Estimated by a model fitted to DFT

formula, space group, system, functional, remark, result
4H-SiC, -, nearest-neighbor B_C–Liᵢ pair, ML-HSE06, shallow levels aren't counted, transition level above valence band (+1/0) 0.2 eV
cubic Sc₂O₃, -, Ni interstitial defect paired with a vanadium interstitial defect, ML-estimated HSE06, shallow levels aren't counted, transition level above valence band (+2/+1) 3.31 eV
ZrSiO4, I41/amd, B on Si's site next to P on Si's site, ML-predicted HSE06, shallow levels aren't counted, transition level above valence band (+1/0) 0.86 eV
hexagonal La₂O₃, -, nearest-neighbor Ge_La–Kᵢ pair, ML-predicted HSE06, shallow levels aren't counted, transition level above valence band (+2/0) 3.31 eV
sapphire (Al₂O₃), -, nearest-neighbor F_O–Feᵢ pair, surrogate HSE06, shallow levels aren't counted, transition level above valence band (+4/+3) 1.14 eV
zinc-blende SiGe, F-43m, "Na on Ge's site next to Zn on Si's site, an ordered alloy", ML-HSE06, shallow levels aren't counted, transition level above valence band (0/-1) 0.25 eV
baddeleyite-type HfO₂, -, nearest-neighbor Nb_Hf–Coᵢ pair, ML-predicted HSE06, shallow levels aren't counted, transition level above valence band (+1/0) 3.93 eV
monoclinic Ga1 In1 O4 Zn1, "P2/m, no. 10", "nearest-neighbor Sr_Zn–V_Ga pair, alloy with ordered site occupancy", estimated HSE06, shallow levels aren't counted, transition level above valence band (+1/0) 0.89 eV
orthorhombic N2 O1 Si2, "Cmc2₁, no. 36", nearest-neighbor Mg_Si–V_N pair, surrogate HSE06, shallow levels aren't counted, transition level above valence band (0/-1) 1.46 eV
cubic BAs, -, nearest-neighbor As_B–Mo_B pair, ML-HSE06, shallow levels aren't counted, transition level above valence band (+1/0) 1.32 eV
Ga1 N1, -, nearest-neighbor Hf_Ga–Fᵢ pair, ML-estimated HSE06, shallow levels aren't counted, transition level above valence band (+1/0) 0.23 eV
zinc-blende GaAs, F-43m, Mn on Ga's site next to a vacancy of Ga, ML-estimated HSE06, shallow levels aren't counted, transition level above valence band (0/-1) 0.28 eV